Machine-learning estimates, not calculations

monoclinic HfO2 (space group P21/c), Ti on Hf's site next to interstitial Cu / ML-predicted HSE06 hybrid DFT / pairing energy (positive means attraction) for Ti(Hf)^{0} + Cu(i)^{+} ⇌ (Ti(Hf)–Cu(i))^{+} 0.41 eV
rhombohedral perovskite lanthanum aluminate, Ca(La)-Hf(Al) associate / estimated HSE06 hybrid DFT / pairing energy (positive means attraction) for Fermi level in the middle of the gap 0.27 eV
α-Al2O3 (space group R-3c), Fe on Al's site next to interstitial Li / estimated HSE06 hybrid DFT / pairing energy (positive means attraction) for Fe(Al)^{-} + Li(i)^{+} ⇌ (Fe(Al)–Li(i))^{0} 0.84 eV
β-gallium oxide (space group C2/m, #12), S(O)-Ta(Ga) associate / estimated HSE06 hybrid DFT / pairing energy (positive means attraction) for S(O)^{4+} + Ta(Ga)^{2+} ⇌ (S(O)–Ta(Ga))^{6+} -2.12 eV
C (space group Fd-3m), Cl on C's site next to Mg on C's site / surrogate HSE06 hybrid DFT (remark: shallow levels aren't counted) / E_CBM - E(2+/+) 4.3 eV
hafnon (hafnium silicate), B(Hf)-H(i) associate / surrogate HSE06 hybrid DFT / pairing energy (positive means attraction) for B(Hf)^{0} + H(i)^{+} ⇌ (B(Hf)–H(i))^{+} 1.34 eV
alpha-tin monoxide, C(O)-Na(i) associate / estimated HSE06 hybrid DFT / pairing energy (positive means attraction) for Fermi level at the valence band maximum -0.35 eV
GaAs (gallium arsenide), Cl(As)-Co(i) associate / estimated HSE06 hybrid DFT / pairing energy (positive means attraction) for Cl(As)^{0} + Co(i)^{+} ⇌ (Cl(As)–Co(i))^{+} 0.39 eV
4H-SiC (space group P63mc), C on Si's site next to Te on C's site / ML-predicted HSE06 hybrid DFT / pairing energy (positive means attraction) for Fermi level in the middle of the gap 1.45 eV
α-quartz silica, Ca(Si)-F(O) associate / surrogate HSE06 hybrid DFT / pairing energy (positive means attraction) for Fermi level at the valence band maximum 1.35 eV
InP (indium phosphide), Na(In)-Sb(In) associate / ML-predicted HSE06 hybrid DFT / pairing energy (positive means attraction) for Na(In)^{2-} + Sb(In)^{2+} ⇌ (Na(In)–Sb(In))^{0} 1.21 eV
orthorhombic disilicon dinitride oxide (space group Cmc21, #36), C diffusing interstitially, q=-2 / estimated r2SCAN meta-GGA / migration barrier 1.99 eV
anatase titanium dioxide (space group I41/amd, #141), Co diffusing interstitially, q=+1 / ML-predicted r2SCAN meta-GGA / migration barrier 0.72 eV
GaN (gallium nitride), Ba(Ga)-F(N) associate / estimated HSE06 hybrid DFT / pairing energy (positive means attraction) for Ba(Ga)^{-} + F(N)^{0} ⇌ (Ba(Ga)–F(N))^{-} 1.52 eV
ordered Hf0.5Zr0.5O2 (space group Pc, #7), Lu(Hf)-Sc(Hf) associate, ordered mixed crystal / estimated HSE06 hybrid DFT / pairing energy (positive means attraction) for Fermi level at the host's own trapped hole's level 0.85 eV
MoS2 (space group P63/mmc), P migration by the interstitial mechanism, bulk 2H, charge +3 / ML-estimated HSE06 hybrid DFT / migration barrier 1.43 eV
AlN (aluminum nitride), Ca(Al)-Mo(Al) associate / ML-HSE06 hybrid DFT / pairing energy (positive means attraction) for Fermi level in the middle of the gap 0.68 eV
zinc-blende ZnS (space group F-43m, #216), Fe(Zn)-Vac(Zn) associate / ML-HSE06 hybrid DFT (remark: shallow levels aren't counted) / E(+/0) - E_VBM 0.58 eV
β-silicon nitride (space group P63/m, #176), Ti diffusing interstitially, q=+4 / surrogate r2SCAN meta-GGA / migration barrier 0.55 eV
zinc-blende Si0.5Ge0.5, C(Si)-N(Ge) associate, ordered mixed crystal / surrogate HSE06 hybrid DFT (remark: shallow levels aren't counted) / E(0/-) - E_VBM 0.65 eV
diamond cubic Si (space group Fd-3m), interstitial Cu next to interstitial H / estimated HSE06 hybrid DFT / pairing energy (positive means attraction) for Fermi level at the valence band maximum -0.21 eV
bixbyite indium oxide, La(In)-Te(O) associate / ML-predicted HSE06 hybrid DFT (remark: shallow levels aren't counted) / E(6+/4+) - E_VBM 0.58 eV
m-zirconia, Sc(Zr)-N(i) associate / ML-estimated HSE06 hybrid DFT / pairing energy (positive means attraction) for Fermi level in the middle of the gap 0.43 eV
rutile tin dioxide (space group P42/mnm, #136), migration of the As(O)–Vac(O) pair, q=-1 / estimated r2SCAN meta-GGA / migration barrier 3.02 eV
CaF2 (space group Fm-3m), F on Ca's site next to Ga on F's site / surrogate HSE06 hybrid DFT / pairing energy (positive means attraction) for F(Ca)^{5-} + Ga(F)^{-} ⇌ (F(Ca)–Ga(F))^{6-} 1.89 eV
MgO (magnesium oxide), Pt diffusing interstitially, q=0 / ML-estimated r2SCAN meta-GGA / migration barrier 0.87 eV
GaP (gallium phosphide), In(Ga)-Sr(Ga) associate / ML-HSE06 hybrid DFT / pairing energy (positive means attraction) for In(Ga)^{0} + Sr(Ga)^{-} ⇌ (In(Ga)–Sr(Ga))^{-} -0.03 eV
hexagonal boron nitride (space group P63/mmc, #194), Ru diffusing interstitially, q=0 / ML-estimated r2SCAN meta-GGA / migration barrier 0.34 eV
InGaZnO4 (IGZO) (space group P2/m, #10), Re(Ga)-Si(Ga) associate, ordered mixed crystal / estimated HSE06 hybrid DFT / pairing energy (positive means attraction) for Fermi level at the conduction band minimum 0.12 eV
alpha-quartz germanium dioxide (space group P3121, #152), P(Ge)-Fe(i) associate / ML-HSE06 hybrid DFT / pairing energy (positive means attraction) for neutral defects 0.74 eV
bulk 2H-tungsten diselenide (space group P63/mmc, #194), Ba diffusing interstitially, q=+2 / surrogate HSE06 hybrid DFT / migration barrier 1.62 eV
rhombohedral lithium tantalate (space group R3c, #161), vanadium diffusing interstitially, q=+2 / estimated r2SCAN meta-GGA / migration barrier 1.9 eV